Estimates, from a fitted model

Columns: ML-estimated average atomic volume [Å³]; ML-estimated Debye temperature θ_D [kelvin]; ML-estimated Young's modulus [GPa]
Zn10Si3H4S18: 19.31 310 62
GeAs3: 21.3 260 70
Cr2PdI2O8F2: 13.61 300 74
BaScSi<sub>4</sub>N<sub>5</sub>O<sub>3</sub>: 12.36 630 216
CuGeI<sub>4</sub>: 35.0 130 22.2
Cs<sub>5</sub>Zr<sub>4</sub>F<sub>21</sub>: 18.55 200 29.2
PPdO2: 14.19 270 56
Tl<sub>2</sub>GeS<sub>3</sub>: 26.8 140 23.3
Ce<sub>6</sub>FeSb<sub>2</sub>: 29.5 170 59
SrScCoO<sub>4</sub>: 12.06 470 183
SrLi<sub>2</sub>CuV<sub>2</sub>O<sub>8</sub>: 11.94 440 94
KAl3O4I2: 21.3 270 51
Ca<sub>3</sub>Pd<sub>2</sub>P<sub>2</sub>H<sub>4</sub>GeO<sub>14</sub>: 11.36 410 84
Si<sub>5</sub>Re<sub>6</sub>: 13.65 380 329
BaSmCoO4 (P212121): 14.24 360 137
Mg<sub>54</sub>Ga<sub>17</sub>: 20.7 340 58
Yb3Ge13Pt4: 18.89 250 100
C3I5Cl4O4: 26.6 130 13.5
HoNiBi<sub>5</sub>O<sub>10</sub> (P2<sub>1</sub>/c, monoclinic): 14.95 270 102
LaO<sub>12</sub>P<sub>4</sub>Rb: 14.17 390 68
La<sub>1.3</sub>Pr<sub>0.7</sub>Ti<sub>2</sub>O<sub>7</sub>: 12.58 480 193
Ta6Fe3Ge6SO32: 12.91 400 126
Tl<sub>0.7</sub>Cu<sub>4.3</sub>Ba<sub>2</sub>Ca<sub>3</sub>O<sub>11</sub>: 13.41 380 140
Te<sub>4</sub>S<sub>4</sub>N<sub>2</sub>Cl<sub>3</sub>O<sub>4</sub> (P2<sub>1</sub>/c, monoclinic): 22.3 170 22.7
KNa<sub>7</sub>(CoO<sub>3</sub>)<sub>2</sub>: 15.57 350 50.0
Sr<sub>0.3</sub>Ge<sub>0.7</sub>MnF<sub>6</sub>: 13.37 320 50
ZrGa<sub>13</sub>: 17.87 270 86
MoAsO<sub>5</sub>: 13.61 350 75
CdSe3S4Cl3: 26.7 160 20.5
Lu2Ru2O7: 11.58 450 229
Ba<sub>3</sub>Na<sub>6</sub>Ca<sub>6</sub>Si<sub>5</sub>O<sub>22</sub>: 13.63 470 113
Rb3FeC6N6: 19.32 230 30.2